A fitted model's guesses for materials that may not exist (not calculations).

We ran ML-r2SCAN with HSE06's shift on amorphous Zr58W30Hf7As5 oxide (remark: a learned potential made the glass; this method failed a lab check) and found that its estimated Tauc optical gap is 4.23 eV.
We ran ML-r2SCAN with HSE06's shift on MgO–Al<sub>2</sub>O<sub>3</sub> glass (81 mol% MgO, 19 mol% Al<sub>2</sub>O<sub>3</sub>) (remark: a learned potential made the glass; this method failed a lab check) and found that its estimated Tauc optical gap is 4.53 eV.
We ran ML-r2SCAN with HSE06's shift on WO<sub>3</sub>–ZrO<sub>2</sub>–Y<sub>2</sub>O<sub>3</sub> glass (47.4 mol% WO<sub>3</sub>, 47.4 mol% ZrO<sub>2</sub>, 5.3 mol% Y<sub>2</sub>O<sub>3</sub>) (remark: a learned potential made the glass; this method failed a lab check) and found that its estimated Tauc optical gap is 4.22 eV.
When Zr<sub>17</sub>In<sub>14</sub>Se<sub>69</sub> glass (at.%) is calculated with ML-r2SCAN with HSE06's shift (remark: a learned potential made the glass; this method failed a lab check), the estimated Tauc optical gap is 1.62 eV.
When SiO<sub>2</sub>–WO<sub>3</sub>–SnO<sub>2</sub> glass (68 mol% SiO<sub>2</sub>, 25 mol% WO<sub>3</sub>, 7 mol% SnO<sub>2</sub>) is calculated with ML-r2SCAN with HSE06's shift (remark: a learned potential made the glass; this method failed a lab check), the estimated Tauc optical gap is 4.51 eV.
When Ga<sub>9</sub>Ge<sub>33</sub>Si<sub>29</sub>Te<sub>29</sub> glass (at.%) is calculated with ML-r2SCAN with HSE06's shift (remark: a learned potential made the glass; this method failed a lab check), the estimated Tauc optical gap is 0.64 eV.
When amorphous Si48Nb25Ta16Zn11 oxynitride with 47% N is calculated with ML-r2SCAN with HSE06's shift (remark: a learned potential made the glass; this method failed a lab check), the estimated Tauc optical gap is 3.31 eV.
We ran ML-r2SCAN with HSE06's shift on Al<sub>0.5</sub>Si<sub>0.22</sub>Mg<sub>0.18</sub>Zr<sub>0.1</sub>O<sub>0.63</sub>N<sub>0.63</sub> glass (remark: a learned potential made the glass; this method failed a lab check) and found that its estimated Tauc optical gap is 4.01 eV.
When Ta<sub>2</sub>O<sub>5</sub>–ZrO<sub>2</sub> glass (47.1 mol% Ta<sub>2</sub>O<sub>5</sub>, 52.9 mol% ZrO<sub>2</sub>) is calculated with ML-r2SCAN with HSE06's shift (remark: a learned potential made the glass; this method failed a lab check), the estimated Tauc optical gap is 4.74 eV.
When HfO<sub>2</sub>–MgO glass (61 mol% HfO<sub>2</sub>, 39 mol% MgO) is calculated with ML-r2SCAN with HSE06's shift (remark: a learned potential made the glass; this method failed a lab check), the estimated Tauc optical gap is 5.59 eV.
We ran ML-r2SCAN with HSE06's shift on La<sub>2</sub>O<sub>3</sub>–HfO<sub>2</sub>–TiO<sub>2</sub>–TeO<sub>2</sub> glass (29.9 mol% La<sub>2</sub>O<sub>3</sub>, 58.4 mol% HfO<sub>2</sub>, 6.5 mol% TiO<sub>2</sub>, 5.2 mol% TeO<sub>2</sub>) (remark: a learned potential made the glass; this method failed a lab check) and found that its estimated Tauc optical gap is 4.59 eV.
When amorphous Zr91Al9 oxynitride with 19% N is calculated with ML-r2SCAN with HSE06's shift (remark: a learned potential made the glass; this method failed a lab check), the estimated Tauc optical gap is 3.71 eV.
When SiO<sub>2</sub>–La<sub>2</sub>O<sub>3</sub>–Nb<sub>2</sub>O<sub>5</sub> glass (72.6 mol% SiO<sub>2</sub>, 17.8 mol% La<sub>2</sub>O<sub>3</sub>, 9.6 mol% Nb<sub>2</sub>O<sub>5</sub>) is calculated with ML-r2SCAN with HSE06's shift (remark: a learned potential made the glass; this method failed a lab check), the estimated Tauc optical gap is 4.86 eV.
We ran ML-r2SCAN with HSE06's shift on Al<sub>0.54</sub>Hf<sub>0.46</sub>O<sub>1.11</sub>N<sub>0.41</sub> glass (remark: a learned potential made the glass; this method failed a lab check) and found that its estimated Tauc optical gap is 4.15 eV.
We ran ML-r2SCAN with HSE06's shift on amorphous Hf59Mg17Y17Al7 oxide (remark: a learned potential made the glass; this method failed a lab check) and found that its estimated Tauc optical gap is 5.58 eV.
When Ge<sub>4</sub>Sb<sub>68</sub>Te<sub>28</sub> glass (at.%) is calculated with ML-r2SCAN with HSE06's shift (remark: a learned potential made the glass; this method failed a lab check), the estimated Tauc optical gap is 0.27 eV.
When Ta<sub>2</sub>O<sub>5</sub>–TiO<sub>2</sub>–Bi<sub>2</sub>O<sub>3</sub>–HfO<sub>2</sub> glass (40.2 mol% Ta<sub>2</sub>O<sub>5</sub>, 39.4 mol% TiO<sub>2</sub>, 11.4 mol% Bi<sub>2</sub>O<sub>3</sub>, 9.1 mol% HfO<sub>2</sub>) is calculated with ML-r2SCAN with HSE06's shift (remark: a learned potential made the glass; this method failed a lab check), the estimated Tauc optical gap is 4.20 eV.
When SiO<sub>2</sub>–B<sub>2</sub>O<sub>3</sub>–CaO glass (77.8 mol% SiO<sub>2</sub>, 11.1 mol% B<sub>2</sub>O<sub>3</sub>, 11.1 mol% CaO) is calculated with ML-r2SCAN with HSE06's shift (remark: a learned potential made the glass; this method failed a lab check), the estimated Tauc optical gap is 7.30 eV.
We ran ML-r2SCAN with HSE06's shift on Al<sub>33</sub>Si<sub>6</sub>Sb<sub>10</sub>Te<sub>51</sub> glass (at.%) (remark: a learned potential made the glass; this method failed a lab check) and found that its estimated Tauc optical gap is 1.22 eV.
We ran ML-r2SCAN with HSE06's shift on amorphous Zr79Al15B6 oxide (remark: a learned potential made the glass; this method failed a lab check) and found that its estimated Tauc optical gap is 5.18 eV.
When Si<sub>0.41</sub>B<sub>0.24</sub>Al<sub>0.18</sub>La<sub>0.17</sub>O<sub>1.04</sub>N<sub>0.44</sub> glass is calculated with ML-r2SCAN with HSE06's shift (remark: a learned potential made the glass; this method failed a lab check), the estimated Tauc optical gap is 5.09 eV.
We ran ML-r2SCAN with HSE06's shift on amorphous Ga52As40W8 oxide (remark: a learned potential made the glass; this method failed a lab check) and found that its estimated Tauc optical gap is 4.29 eV.
When Ti<sub>43</sub>Ag<sub>8</sub>Se<sub>49</sub> glass (at.%) is calculated with ML-r2SCAN with HSE06's shift (remark: a learned potential made the glass; this method failed a lab check), the estimated Tauc optical gap is 2.07 eV.
We ran ML-r2SCAN with HSE06's shift on Sc<sub>2</sub>O<sub>3</sub>–HfO<sub>2</sub> glass (72.4 mol% Sc<sub>2</sub>O<sub>3</sub>, 27.6 mol% HfO<sub>2</sub>) (remark: a learned potential made the glass; this method failed a lab check) and found that its estimated Tauc optical gap is 5.40 eV.
We ran ML-r2SCAN with HSE06's shift on HfO<sub>2</sub>–ZrO<sub>2</sub>–Al<sub>2</sub>O<sub>3</sub> glass (69.5 mol% HfO<sub>2</sub>, 25.3 mol% ZrO<sub>2</sub>, 5.3 mol% Al<sub>2</sub>O<sub>3</sub>) (remark: a learned potential made the glass; this method failed a lab check) and found that its estimated Tauc optical gap is 5.33 eV.
We ran ML-r2SCAN with HSE06's shift on Al<sub>19</sub>Ge<sub>23</sub>Te<sub>6</sub>Se<sub>52</sub> glass (at.%) (remark: a learned potential made the glass; this method failed a lab check) and found that its estimated Tauc optical gap is 1.51 eV.
We ran ML-r2SCAN with HSE06's shift on Ta<sub>2</sub>O<sub>5</sub>–ZrO<sub>2</sub> glass (94.2 mol% Ta<sub>2</sub>O<sub>5</sub>, 5.8 mol% ZrO<sub>2</sub>) (remark: a learned potential made the glass; this method failed a lab check) and found that its estimated Tauc optical gap is 4.66 eV.
We ran ML-r2SCAN with HSE06's shift on Ti<sub>0.57</sub>Al<sub>0.43</sub>O<sub>1.6</sub>N<sub>0.12</sub> glass (remark: a learned potential made the glass; this method failed a lab check) and found that its estimated Tauc optical gap is 3.87 eV.
We ran ML-r2SCAN with HSE06's shift on amorphous Ta67Si29Nb4 oxide (remark: a learned potential made the glass; this method failed a lab check) and found that its estimated Tauc optical gap is 4.78 eV.
We ran ML-r2SCAN with HSE06's shift on amorphous Zr66S34 oxynitride with 41% N (remark: a learned potential made the glass; this method failed a lab check) and found that its estimated Tauc optical gap is 3.26 eV.
We ran ML-r2SCAN with HSE06's shift on Si<sub>0.82</sub>Al<sub>0.18</sub>O<sub>1.74</sub>N<sub>0.11</sub> glass (remark: a learned potential made the glass; this method failed a lab check) and found that its estimated Tauc optical gap is 6.61 eV.
When amorphous germanium aluminum zirconium oxynitride (Ge$_{0.8}$Al$_{0.13}$Zr$_{0.07}$O$_{0.774}$N$_{0.774}$) is calculated with ML-r2SCAN with HSE06's shift (remark: a learned potential made the glass; this method failed a lab check), the estimated Tauc optical gap is 3.42 eV.